Surrogate-model predictions

Within estimated r2SCAN+rVV10, the Zn (0001)/corundum-type Ga2O3 (0001) interface (remark: this method failed a lab check: a work of adhesion's change between two substrates) is found to have a work of separation of 1.1 J/m².

Within estimated r2SCAN+rVV10, NdTe (100) on top of YH2 (111) is found to have a work of separation of 0.9 J/m².

P4/nmm SmSF(001) on P-3m1 Sm2O2S(01-11) was studied in estimated r2SCAN+rVV10, where its work of separation equals 1 J/m².

Tm2O2S (01-11) on top of LiCl (100) was studied in estimated r2SCAN+rVV10, where its work of separation equals 0.6 J/m².

Within estimated r2SCAN+rVV10, P4/mmm MnPt(001) on P-3m1 AgScSe2(10-10) (remark: this method failed a lab check: work of separation) is found to have a work of separation of 2 J/m².

CuCl (100) on top of La2Sn2O7 (100) was studied in estimated r2SCAN+rVV10, where its work of separation equals 1.8 J/m².

Within estimated r2SCAN+rVV10, Fm-3m Pt(111) on Pm-3m CoGa(110) is found to have a work of separation of 4 J/m².

Within estimated r2SCAN+rVV10, the Sr (001)/C54-type TiSi2 (010) interface (remark: this method has passed no lab check, and failed one on pairs that react) is found to have a work of separation of 1.8 J/m².

Within estimated r2SCAN+rVV10, YPt3 (110) on top of Sr3Sn2O7 (100) (remark: this method failed a lab check: work of separation) is found to have a work of separation of 1.4 J/m².

Cu3Au (110) on top of ZrSi (111) was studied in estimated r2SCAN+rVV10, where its work of separation equals 2.8 J/m².

K2PdCl4 (001) on top of Cs2P3 (001) was studied in estimated r2SCAN+rVV10, where its work of separation equals 0.7 J/m².

Within estimated r2SCAN+rVV10, K2PtS2 (011) on top of AlGaAs2 (100) [zincblende (110)] is found to have a work of separation of 0.3 J/m².